Estimated by a model fitted to DFT

With ML-estimated HSE06, we obtain for Ti(Ge)–Ti(Ge) in α-quartz GeO2 an E_bind (Ti(Ge)^{0} + Ti(Ge)^{+1} ⇌ (Ti(Ge)–Ti(Ge))^{+1}, energy released on pairing) of 0.39 eV.
Calculations on La on Zr's site next to Sb on Zr's site in monoclinic ZrO2 [P21/c] with estimated HSE06 yield an E_bind (Fermi level at the host's own trapped hole's level, energy released on pairing) of 0.12 eV.
With surrogate HSE06, we obtain for La(Si)–F(O) in zircon-type ZrSiO4 an E_bind (F(O)^{+1} + La(Si)^{+2} ⇌ (F(O)–La(Si))^{+3}, energy released on pairing) of 0.42 eV.
Calculations on Co(i)–Mg(Ga) in monoclinic Ga2O3 with ML-predicted HSE06 yield an E_bind (Mg(Ga)^{-1} + Co(i)^{+1} ⇌ (Mg(Ga)–Co(i))^{0}, energy released on pairing) of 0.62 eV.
Calculations on Te on As's site next to interstitial Cl in zinc-blende GaAs [F-43m] with estimated HSE06 yield an E_bind (Fermi energy at the valence band edge, energy released on pairing) of -0.22 eV.
Calculations on Li on Al's site next to a vacancy of O in alpha-Al2O3 [R-3c] with ML-HSE06 yield an E_bind (neutral pair from neutral constituents, energy released on pairing) of 7.49 eV.
Calculations on F(i)–Ge(C) in C [Fd-3m, No. 227] with ML-HSE06 yield an E_bind (Ge(C)^{0} + F(i)^{-1} ⇌ (Ge(C)–F(i))^{-1}, energy released on pairing) of -0.27 eV.
Calculations on Y(Zr)–Fe(Zr) in HfZrO4 [Pc, No. 7] (compositionally ordered alloy) with estimated HSE06 yield an E_bind (Fe(Zr)^{+1} + Y(Zr)^{-1} ⇌ (Fe(Zr)–Y(Zr))^{0}, energy released on pairing) of 0.29 eV.
Calculations on W(In)–As(In) in cubic In2O3 with surrogate HSE06 yield an E_bind (As(In)^{+2} + W(In)^{+3} ⇌ (As(In)–W(In))^{+5}, energy released on pairing) of -1.43 eV.
Calculations on Na on Hf's site next to W on Hf's site in monoclinic HfO2 [P21/c] with ML-estimated HSE06 yield an E_bind (Na(Hf)^{-3} + W(Hf)^{+2} ⇌ (Na(Hf)–W(Hf))^{-1}, energy released on pairing) of 1.79 eV.
With surrogate HSE06, we obtain for V(N)–V(N) in wurtzite GaN an E_bind (Fermi energy at mid-gap, energy released on pairing) of -0.23 eV.
Calculations on Mn(i)–Ag(Si) in diamond cubic Si [Fd-3m, No. 227] with ML-estimated HSE06 yield an E_bind (Fermi energy at the conduction band edge, energy released on pairing) of 1.82 eV.
With surrogate HSE06, we obtain for Ni on Zn's site next to Ti on Zn's site in wurtzite ZnO [P63mc] an E_bind (Ni(Zn)^{0} + Ti(Zn)^{+2} ⇌ (Ni(Zn)–Ti(Zn))^{+2}, energy released on pairing) of -0.04 eV.
With ML-estimated HSE06, we obtain for interstitial N next to interstitial vanadium (V, which isn't a vacancy) in wurtzite AlN [P63mc] an E_bind (neutral pair from neutral constituents, energy released on pairing) of 4.07 eV.
Calculations on Cd(In)–B(In) in ZB InP with ML-estimated HSE06 yield an E_bind (Fermi energy at the conduction band edge, energy released on pairing) of 0.04 eV.
With ML-estimated HSE06, we obtain for Cd on Ti's site next to Sc on Sr's site in tetragonal SrTiO3 [I4/mcm] an E_bind (Fermi level at the host's own trapped hole's level, energy released on pairing) of 0.24 eV.
Calculations on N(i)–Mg(Sn) in tetragonal rutile SnO2 with surrogate HSE06 yield an E_bind (Fermi energy at mid-gap, energy released on pairing) of 2.85 eV.
Calculations on B on Si's site next to Re on Si's site in alpha-quartz SiO2 [P3221] with ML-HSE06 yield an E_bind (B(Si)^{0} + Re(Si)^{+2} ⇌ (B(Si)–Re(Si))^{+2}, energy released on pairing) of 1.74 eV.
With ML-estimated HSE06, we obtain for H on C's site next to interstitial Fe in 4H-SiC [P63mc] an E_bind (Fermi energy at mid-gap, energy released on pairing) of 2.52 eV.
With ML-HSE06, we obtain for O(i)–Co(i) in hexagonal BN an E_bind (neutral pair from neutral constituents, energy released on pairing) of 3.73 eV.
With ML-estimated HSE06, we obtain for Cl(i)–In(Ge) in Ge-I an E_bind (In(Ge)^{-1} + Cl(i)^{+1} ⇌ (In(Ge)–Cl(i))^{0}, energy released on pairing) of 0.59 eV.
Calculations on Te on O's site next to a vacancy of O in hexagonal La2O3 [P-3m1] with ML-estimated HSE06 yield an E_bind (neutral pair from neutral constituents, energy released on pairing) of 0.68 eV.
With estimated HSE06, we obtain for V(Sb)–Y(Ga) in zincblende GaSb an E_bind (Y(Ga)^{0} + V(Sb)^{-1} + e⁻ ⇌ (Y(Ga)–V(Sb))^{-2}, energy released on pairing) of 0.84 eV.